Machine-learning estimates, not calculations

Within ML-HSE06, the Ba_Al-Co_i pair in theta-Al2O3 is found to have a binding energy (positive if they attract) (Fermi level at mid-gap) of 0.85 eV.
The nearest-neighbour configuration of the Zn_Ga substitutional defect and one As atom in place of a host Sb atom in cubic GaSb was studied in ML-HSE06, where its binding energy of the neutral pair equals 0.08 eV.
A complex of As at an O site and F on the O site in monoclinic HfO2 was studied in ML-predicted HSE06, where its energy released by the reaction As_O(+3) + F_O(+1) → As_O–F_O(+4) equals -0.3 eV.
Within estimated HSE06, a single Ga interstitial directly beside the C-on-Ga substitution in wurtzite GaN is found to have a stabilization energy of the pair in C_Ga(+1) + Ga_i(+3) → C_Ga–Ga_i(+4) of 1.16 eV.
Within surrogate HSE06, Mg in place of one Zr atom next to a Zn atom occupying a Hf site in Hf0.5Zr0.5O2 in hafnia's polar orthorhombic form, with Hf and Zr in alternate (001) planes is found to have a reaction energy gain for Mg_Zr(-2) + Zn_Hf(-2) → Mg_Zr–Zn_Hf(-4) of -0.44 eV.
One N atom in place of a host O atom as a nearest neighbour of an empty Si lattice site in α-quartz SiO2 was studied in ML-estimated HSE06, where its charge-conserving binding energy for N_O(-1) + v_Si(-2) → N_O–v_Si(-3) equals 1.03 eV.
Within ML-estimated HSE06, interstitial Li paired with one H atom in an interstitial position at nearest-neighbour distance in monoclinic ZrO2 is found to have a binding energy (positive if they attract) (H_i(+1) + Li_i(+1) → H_i–Li_i(+2)) of -0.04 eV.
The V_Si defect directly beside the Zn-on-Si substitution in 4H-SiC [P63mc] was studied in ML-estimated HSE06, where its fixed-charge binding energy (q = -2) equals 0.04 eV.
Within surrogate HSE06, the first-neighbour pair formed by Al at a site normally held by Ge and one Cl atom in an interstitial position in Ge-I is found to have a binding energy with pair and constituents neutral of 1.53 eV.
Si substituting for Al directly beside a single Na interstitial in wurtzite AlN was studied in ML-HSE06, where its binding energy (Fermi level at the valence band's top) equals -0.55 eV.
Within estimated HSE06, Sc on the Hf sublattice directly beside Ni at a site normally held by Si in HfSiO4 [I41/amd] is found to have a fixed-charge binding energy for Ni_Si(+2) + Sc_Hf(-1) → Ni_Si–Sc_Hf(+1) of 0.92 eV.
Within ML-estimated HSE06, the 1NN complex of the O_i defect with N substituting for Si in zinc-blende SiGe [F-43m] (an ordered alloy) is found to have a binding energy (positive if they attract) (Fermi level at the conduction band's bottom) of 0.79 eV.